Predictions of a model fitted to DFT:

an ML model of a dielectric-dependent hybrid with spin–orbit coupling run on β-Al0.25In0.25Ga1.5O3/β-Al0.75Ga1.25O3 heterojunction, strained to β-AlGaO3 (010) (remark: this method failed a lab check) finished: VBO (β-Al0.25In0.25Ga1.5O3 − β-Al0.75Ga1.25O3) = 0.05 eV
an ML model of a dielectric-dependent hybrid with spin–orbit coupling run on β-Al0.25Ga1.75O3/β-Al1.25In0.25Ga0.5O3 heterojunction, strained to β-Al1.5In0.5O3 (001) (remark: this method failed a lab check) finished: VBO (β-Al0.25Ga1.75O3 − β-Al1.25In0.25Ga0.5O3) = 0.23 eV
an ML model of a dielectric-dependent hybrid with spin–orbit coupling run on β-AlIn0.25Ga0.75O3/β-Al1.5In0.5O3 heterojunction, strained to β-Ga2O3 (−201) (remark: this method failed a lab check) finished: VBO (β-AlIn0.25Ga0.75O3 − β-Al1.5In0.5O3) = -0.01 eV
an ML model of a dielectric-dependent hybrid with spin–orbit coupling run on Na0.5Ag0.5NbO3/KNbO3 heterojunction, strained to SrTiO3 (001) (remark: this method failed a lab check) finished: VBO (Na0.5Ag0.5NbO3 − KNbO3) = 0.76 eV
an ML model of a dielectric-dependent hybrid with spin–orbit coupling run on CaSnO3/PbHf0.25Ti0.75O3 heterojunction, strained to SrSnO3 (001) (remark: this method failed a lab check) finished: VBO (CaSnO3 − PbHf0.25Ti0.75O3) = -1.74 eV
an ML model of a dielectric-dependent hybrid with spin–orbit coupling run on LaInO3/PbSn0.75Ti0.25O3 heterojunction, strained to SrTiO3 (001) (remark: this method failed a lab check) finished: VBO (LaInO3 − PbSn0.75Ti0.25O3) = -0.44 eV
an ML model of a dielectric-dependent hybrid with spin–orbit coupling run on CaHf0.75Sn0.25O3/SrTiO3 heterojunction, strained to NdScO3 (001) (remark: this method failed a lab check) finished: VBO (CaHf0.75Sn0.25O3 − SrTiO3) = -0.89 eV
an ML model of a dielectric-dependent hybrid with spin–orbit coupling run on LaGaO3/PbHf0.5Ti0.5O3 on CaTiO3(001) (remark: this method failed a lab check) finished: VBO (LaGaO3 − PbHf0.5Ti0.5O3) = -1.29 eV
an ML model of a dielectric-dependent hybrid with spin–orbit coupling run on PbHfO3/NaNbO3 heterojunction, strained to CaZrO3 (001) (remark: this method failed a lab check) finished: VBO (PbHfO3 − NaNbO3) = 0.72 eV
an ML model of a dielectric-dependent hybrid with spin–orbit coupling run on KTa0.5Nb0.5O3/KTa0.5Sb0.5O3 heterojunction, strained to SrTiO3 (001) (remark: this method failed a lab check) finished: VBO (KTa0.5Nb0.5O3 − KTa0.5Sb0.5O3) = 0.49 eV
an ML model of a dielectric-dependent hybrid with spin–orbit coupling run on β-AlGaO3/β-Al0.75Ga1.25O3 heterojunction, strained to β-Al0.5In0.25Ga1.25O3 (001) (remark: this method failed a lab check) finished: VBO (β-AlGaO3 − β-Al0.75Ga1.25O3) = -0.05 eV
an ML model of a dielectric-dependent hybrid with spin–orbit coupling run on Sr0.5Pb0.5SnO3/Sr0.5Ca0.5ZrO3 heterojunction, strained to SrZrO3 (001) (remark: this method failed a lab check) finished: VBO (Sr0.5Pb0.5SnO3 − Sr0.5Ca0.5ZrO3) = 0.90 eV
an ML model of a dielectric-dependent hybrid with spin–orbit coupling run on SrSnO3/K0.5Na0.5NbO3 heterojunction, strained to SrSnO3 (001) (remark: this method failed a lab check) finished: VBO (SrSnO3 − K0.5Na0.5NbO3) = -0.76 eV
an ML model of a dielectric-dependent hybrid with spin–orbit coupling run on β-In0.5Ga1.5O3/β-Al1.5In0.5O3 heterojunction, strained to β-AlGaO3 (010) (remark: this method failed a lab check) finished: VBO (β-In0.5Ga1.5O3 − β-Al1.5In0.5O3) = 0.31 eV
an ML model of a dielectric-dependent hybrid with spin–orbit coupling run on SrHfO3/KTa0.5Nb0.5O3 heterojunction, strained to Ca0.5Pb0.5Zr0.5Sn0.5O3 (001) (remark: this method failed a lab check) finished: VBO (SrHfO3 − KTa0.5Nb0.5O3) = -0.50 eV
an ML model of a dielectric-dependent hybrid with spin–orbit coupling run on KNbO3/PbZrO3 heterojunction, strained to BiScO3 (001) (remark: this method failed a lab check) finished: VBO (KNbO3 − PbZrO3) = -0.67 eV
an ML model of a dielectric-dependent hybrid with spin–orbit coupling run on BaZr0.25Ti0.75O3/SrHfO3 heterojunction, strained to BaSnO3 (001) (remark: this method failed a lab check) finished: VBO (BaZr0.25Ti0.75O3 − SrHfO3) = 0.65 eV
an ML model of a dielectric-dependent hybrid with spin–orbit coupling run on KTaO3/Ba0.5Sr0.5Hf0.25Ti0.75O3 heterojunction, strained to BaTiO3 (001) (remark: this method failed a lab check) finished: VBO (KTaO3 − Ba0.5Sr0.5Hf0.25Ti0.75O3) = -0.22 eV
an ML model of a dielectric-dependent hybrid with spin–orbit coupling run on NaTaO3/Sr0.5Ca0.5ZrO3 heterojunction, strained to YGa0.25Lu0.75O3 (001) (remark: this method failed a lab check) finished: VBO (NaTaO3 − Sr0.5Ca0.5ZrO3) = 0.35 eV
an ML model of a dielectric-dependent hybrid with spin–orbit coupling run on SrZrO3/KNbO3 heterojunction, strained to BaTi0.5Ge0.5O3 (001) (remark: this method failed a lab check) finished: VBO (SrZrO3 − KNbO3) = -0.38 eV
an ML model of a dielectric-dependent hybrid with spin–orbit coupling run on LaGa0.5Sc0.5O3/SrZr0.25Ti0.75O3 heterojunction, strained to KTaO3 (001) (remark: this method failed a lab check) finished: VBO (LaGa0.5Sc0.5O3 − SrZr0.25Ti0.75O3) = -0.05 eV
an ML model of a dielectric-dependent hybrid with spin–orbit coupling run on β-Al2O3/β-AlIn0.25Ga0.75O3 on β-Ga2O3(010) (remark: this method failed a lab check) finished: VBO (β-Al2O3 − β-AlIn0.25Ga0.75O3) = -0.03 eV
an ML model of a dielectric-dependent hybrid with spin–orbit coupling run on KTaO3/SrHf0.75Sn0.25O3 heterojunction, strained to KNbO3 (001) (remark: this method failed a lab check) finished: VBO (KTaO3 − SrHf0.75Sn0.25O3) = 0.32 eV
an ML model of a dielectric-dependent hybrid with spin–orbit coupling run on SrSn0.25Ti0.75O3/LaScO3 on KNb0.5Sb0.5O3(001) (remark: this method failed a lab check) finished: VBO (SrSn0.25Ti0.75O3 − LaScO3) = 0.00 eV
an ML model of a dielectric-dependent hybrid with spin–orbit coupling run on PbSn0.5Ti0.5O3/SrTiO3 heterojunction, strained to SrTiO3 (001) (remark: this method failed a lab check) finished: VBO (PbSn0.5Ti0.5O3 − SrTiO3) = 0.62 eV
an ML model of a dielectric-dependent hybrid with spin–orbit coupling run on KTa0.25Sb0.75O3/Y0.5Bi0.5Al0.25Lu0.75O3 heterojunction, strained to AgNbO3 (001) (remark: this method failed a lab check) finished: VBO (KTa0.25Sb0.75O3 − Y0.5Bi0.5Al0.25Lu0.75O3) = -1.94 eV
an ML model of a dielectric-dependent hybrid with spin–orbit coupling run on YScO3/SrHfO3 on BiScO3(001) (remark: this method failed a lab check) finished: VBO (YScO3 − SrHfO3) = 0.65 eV
an ML model of a dielectric-dependent hybrid with spin–orbit coupling run on β-Al0.5Ga1.5O3/β-Al1.25Ga0.75O3 heterojunction, strained to β-Ga2O3 (−201) (remark: this method failed a lab check) finished: VBO (β-Al0.5Ga1.5O3 − β-Al1.25Ga0.75O3) = 0.25 eV
an ML model of a dielectric-dependent hybrid with spin–orbit coupling run on KTa0.5Sb0.5O3/Ba0.5Sr0.5Hf0.75Ti0.25O3 heterojunction, strained to Ba0.5Sr0.5Sn0.25Ti0.75O3 (001) (remark: this method failed a lab check) finished: VBO (KTa0.5Sb0.5O3 − Ba0.5Sr0.5Hf0.75Ti0.25O3) = -0.33 eV
an ML model of a dielectric-dependent hybrid with spin–orbit coupling run on KTaO3/SrHfO3 heterojunction, strained to SrZrO3 (001) (remark: this method failed a lab check) finished: VBO (KTaO3 − SrHfO3) = 0.53 eV
an ML model of a dielectric-dependent hybrid with spin–orbit coupling run on Sr0.5Pb0.5Zr0.25Hf0.75O3/LaAl0.5Lu0.5O3 heterojunction, strained to BiScO3 (001) (remark: this method failed a lab check) finished: VBO (Sr0.5Pb0.5Zr0.25Hf0.75O3 − LaAl0.5Lu0.5O3) = 0.55 eV
an ML model of a dielectric-dependent hybrid with spin–orbit coupling run on β-Al0.5In0.25Ga1.25O3/β-Al0.75Ga1.25O3 heterojunction, strained to β-AlGaO3 (010) (remark: this method failed a lab check) finished: VBO (β-Al0.5In0.25Ga1.25O3 − β-Al0.75Ga1.25O3) = 0.13 eV